Estimates, from a fitted model

Columns: ML-estimated heat of formation [eV atom⁻¹]; ML-estimated volume modulus [GPa]; ML-estimated fusion temperature [K]
Rb4SeO5 | -1.63 31.4 944
Zr5MgGe4 | -0.83 117 2140
Cu2LiH3S2O10 | -1.41 52 803
GaH2 | 0.05 11.8 309
HP3O8 | -2.16 30.6 648
InPt | -0.55 138 1519
EuCo0.2Fe0.8O2.982 | -2.60 166 1845
Hf3As4 | -1.03 122 2091
CrH2S4 | -0.37 17.0 592
Mn12Ce | -0.07 110 1501
Sn2Al2O7 (space group Fd-3m) | -2.58 240 1981
V4Ta5 | -0.03 176 2355
NCl3 | 0.09 6.8 192
Ca3Al4O9 | -3.42 102 2108
MgGd2 | -0.12 36.2 1159
MoTi2S6 | -1.22 52 1454
EuPrSe3 | -2.07 67 1672
Au2CuO4 | -0.30 99 1081
Pt3Ag2I14 | -0.21 17.2 613
InO | -1.59 93 1596
CaSeS | -1.59 57 1298
Au4Ca3 | -0.73 60 1215
CrTaOF9 | -2.70 13.9 430
Ga3Ba4H17 | -0.37 25.8 784
Lu1.97Yb0.03S3 | -2.31 75 2004
RuGd3 | -0.28 51 1220
F6K2Ba | -2.84 31.2 772
Re7Ir3 | -0.22 367 2963
Re2KP3 | -0.40 70 1604
Si2Sn13O18 | -1.75 36.6 1072
Ge2S | -0.24 34.2 864
LuAgRb2Cl6 | -2.12 26.1 937